Learned estimates of DFT results for materials that may not exist (not calculations)

[ML-r²SCAN] tetragonal SrHgCl4(110) surface (I4_1/a): ionization potential = 7.6 eV
[ML-r²SCAN] monoclinic Ba2AgI5(001) surface (C2/m): ionization potential = 6.2 eV
[ML-r²SCAN+U] tetragonal ZnNi3O4(101) surface (I4/mmm): ionization potential = 5.0 eV
[ML-r²SCAN] triclinic KNaS2O7(1-10) surface (P-1): ionization potential = 7.3 eV
[ML-r²SCAN] ZnSi3Ag2P2S13 (P-1), (01-2) surface: ionization potential = 6.1 eV
[ML-r²SCAN] monoclinic Ag2CdSnSe2S2(101) surface (C2): ionization potential = 5.8 eV
[ML-r²SCAN+rVV10] orthorhombic Ca3GeP12Se2S20(101) surface (Pmma): ionization potential = 5.5 eV
[ML-r²SCAN] tetragonal CrMoO4(110) surface (I4_1md): ionization potential = 5.7 eV
[ML-r²SCAN] Ca3Mg8Cr(PO4)8 (P-1), (102) surface: ionization potential = 3.8 eV
[ML-r²SCAN+U+rVV10] monoclinic CuMg2(VO4)2(011) surface (P2_1/c): ionization potential = 7.5 eV
[ML-r²SCAN] tetragonal Be2TiSnN4(102) surface (I-42m): ionization potential = 5.1 eV
[ML-r²SCAN+rVV10] triclinic Sb2OSe2(10-1) surface (P-1): ionization potential = 5.3 eV
[ML-r²SCAN] orthorhombic ScAlCTe(100) surface (Pna2_1): ionization potential = 4.7 eV
[ML-r²SCAN+rVV10] monoclinic Rb2Gd4Cu4S9(101) surface (C2/m): ionization potential = 4.1 eV
[ML-r²SCAN+rVV10] Cs2PbBr6 (Fm-3m), (111) surface: ionization potential = 6.7 eV
[ML-r²SCAN+rVV10] hexagonal NaNbSeS(10-12) surface (P6_3mc): ionization potential = 3.7 eV
[ML-r²SCAN+rVV10] tetragonal CaAg2TiS4(001) surface (I-42m): ionization potential = 6.1 eV
[ML-r²SCAN+D4] triclinic C22H40N14S4(100) surface (P-1): ionization potential = 5.2 eV
[ML-r²SCAN+rVV10] tetragonal LuAtO(001) surface (P4/nmm): ionization potential = 6.1 eV
[ML-r²SCAN+rVV10] Sc2TeSe2 (R-3m), (01-18) surface: ionization potential = 5.4 eV
[ML-r²SCAN] monoclinic Si15TiC16(010) surface (Cm): ionization potential = 5.4 eV
[ML-r²SCAN] monoclinic ordered Ga0.5Al0.5As(001) surface (P2_1): ionization potential = 5.4 eV
[ML-r²SCAN+rVV10] monoclinic Zn3Bi2Se6(101) surface (C2): ionization potential = 5.6 eV
[ML-r²SCAN] triclinic Ra2LaSi2AsO10(010) surface (P-1): ionization potential = 5.6 eV